{"compound": "GaPSb (62.5% Sb)/InAlAs (12.5% In) heterojunction on Si0.78125Ge0.21875(110)", "method": "ML-HSE06 + SOC", "remark": "this method failed a lab check", "band offset CBM(In0.125Al0.875As) − CBM(GaP0.375Sb0.625) [eV]": 0.0}
{"compound": "wurtzite-derived Mg2PN3(100) covered by cubic SiC2N4(100)", "method": "ML-r2SCAN+rVV10 with HSE06 band edges", "band offset VBM(SiC2N4) − VBM(Mg2PN3) [eV]": -1.7}
{"compound": "amorphous Si88Sc6Sr6 oxynitride with 14% N", "method": "ML-r2SCAN meta-GGA", "remark": "a learned potential made the glass", "energy of formation per atom [eV atom⁻¹]": -2.7}
{"compound": "CuZn(110)/Ti-terminated Ti5Si3(10−11) (Mn5Si3 structure) interface", "method": "ML-r2SCAN+rVV10", "remark": "this method failed a lab check", "work of separation W_sep [J m-2]": 3.1}
{"compound": "AlBa3N3", "space_group": "Pnma", "system": "temperature: 300", "method": "ML-r2SCAN meta-GGA", "Tr(κ_L)/3 of the isotopically pure material at 300 K (BTE, r2SCAN functional) [W m-1 K-1]": 1.5}
{"compound": "Y2NiIr4Si3", "space_group": "P-4m2", "system": "(112) surface", "method": "ML-r2SCAN meta-GGA", "work function Φ [eV]": 4.3}
{"compound": "amorphous Fe46Ge27Al18Hf9 oxide", "method": "ML-r2SCAN+rVV10", "remark": "a learned potential made the glass", "dens. [g/cm3]": 5.1}
{"compound": "AlCdLa3S7", "space_group": "P63", "method": "ML-HSE06 hybrid DFT", "electronic dielectric constant": 6.0}
{"compound": "monolayer MoS2/ZrTe2 interface", "method": "ML-r2SCAN+rVV10 with HSE06 band edges", "remark": "this method failed a lab check", "E_c − E_F at the interface [eV]": 0.8}
{"compound": "trigonal SrSb2O6(11-20) covered by cubic PbSe(100)", "method": "ML-r2SCAN+rVV10 with HSE06 band edges", "band offset VBM(PbSe) − VBM(SrSb2O6) [eV]": 3.5}
{"compound": "a-Ga0.53Ba0.3La0.17O1.35", "method": "ML-r2SCAN meta-GGA", "remark": "a learned potential made the glass", "static dielectric constant ε_0": 14}
{"compound": "Sn0.75Cu0.25/In0.5Ga0.5P0.75Sb0.25 heterojunction on Si0.375Ge0.625(001)", "method": "ML-HSE06 + SOC", "remark": "this method failed a lab check", "band offset VBM(Sn0.75Cu0.25) − VBM(In0.5Ga0.5P0.75Sb0.25) [eV]": 0.6}
{"compound": "amorphous Sn49In19Zn18W14 oxide", "method": "ML-r2SCAN+rVV10", "remark": "a learned potential made the glass", "Young's modulus of elasticity [GPa]": 105}
{"compound": "a-Ti0.59Zn0.26Ga0.15O1.67", "method": "ML-r2SCAN+rVV10", "remark": "a learned potential made the glass", "ΔE_form [eV atom⁻¹]": -2.8}
{"compound": "CmBN2", "space_group": "R-3c", "system": "neutral N vacancy (V_N), N-rich regime", "method": "ML-r2SCAN meta-GGA", "energy of formation [eV]": 4.4}
{"compound": "KFe3Ge3", "space_group": "Pmmn", "system": "(121) surface", "method": "ML-r2SCAN meta-GGA", "E_ads of HCOO (r2SCAN) [eV]": -2.4}
{"compound": "monolayer α-In2Se3 (tetrahedral In down) on Ga(010)", "method": "ML-r2SCAN+rVV10", "unrelaxed work of separation W_sep [J m-2]": 0.5}
{"compound": "Al2Pt4Sr3", "space_group": "P-6m2", "method": "ML-r2SCAN meta-GGA", "bulk modulus B_0 [GPa]": 75}
{"compound": "boron in aluminum at 500 K", "method": "ML-r2SCAN meta-GGA", "grain boundary segregation free energy [eV]": -0.8}
{"compound": "Ba0.5Ca0.5Zr0.75Sn0.25O3/LaInO3 heterojunction on PbSnO3(001)", "method": "an ML model of a dielectric-dependent hybrid + SOC", "remark": "this method failed a lab check", "band offset VBM(Ba0.5Ca0.5Zr0.75Sn0.25O3) − VBM(LaInO3) [eV]": -0.8}
{"compound": "CdKP(210) slab", "space_group": "Pbca", "method": "ML-r2SCAN meta-GGA", "specific surface energy [J m-2]": 0.4}
{"compound": "BiNaTeSe", "space_group": "R-3m", "method": "ML-r2SCAN+rVV10", "Tr(κ_L)/3 of the isotopically pure material at 300 K (BTE, r2SCAN functional) [W m-1 K-1]": 1.1}
{"compound": "Ru2SrO6", "space_group": "P63/mcm", "method": "ML-GW (G₀W₀@r2SCAN)", "predicted electronic band gap [eV]": 1.8}
{"compound": "Co0.44Nb0.38Si0.1B0.08 amorphous alloy", "method": "ML-r2SCAN meta-GGA", "remark": "a learned potential made the glass", "dens. [g/cm3]": 8.2}
{"compound": "Mo2Se3S4(021) slab", "space_group": "C2", "method": "ML-r2SCAN+rVV10", "specific surface energy [J m-2]": 0.5}
{"compound": "ScZnRbCl6", "space_group": "P-31c", "method": "ML-DD-RSH-CAM with spin-orbit coupling", "predicted electronic band gap [eV]": 7.9}
{"compound": "TcMoTa2(111) slab", "space_group": "Fm-3m", "method": "ML-r2SCAN meta-GGA", "specific surface energy [J m-2]": 3.4}
{"compound": "molybdenum disulfide", "space_group": "R3m", "system": "Re substitutional on Mo (Re_Mo), Δμ at the growth limit of lowest defect ΔH_f", "method": "ML-r2SCAN+rVV10 with HSE06 band edges", "remark": "further charges may be stable", "defect formation energy E^f for a mid-gap Fermi level [eV]": 0.7}
{"compound": "ScS2", "space_group": "Pnma", "system": "Sc vacancy (V_Sc), Δμ at the growth limit of lowest defect ΔH_f", "method": "ML-r2SCAN with HSE06 band edges", "remark": "further charges may be stable", "defect formation energy E^f for a mid-gap Fermi level [eV]": 1.3}
{"compound": "scheelite-type SrZnF4(001) covered by rhombohedral SrCN2(01-12), fit 2", "method": "ML-r2SCAN+rVV10 with HSE06 band edges", "band offset VBM(SrCN2) − VBM(SrZnF4) [eV]": 4.1}
{"compound": "Cs9Ag14Te2Pb3F47", "space_group": "P-31m", "method": "ML-r2SCAN meta-GGA", "predicted electronic band gap [eV]": 0.1}
{"compound": "Ag3CaSi2", "space_group": "Imma", "method": "ML-r2SCAN meta-GGA", "bulk modulus B_0 [GPa]": 85}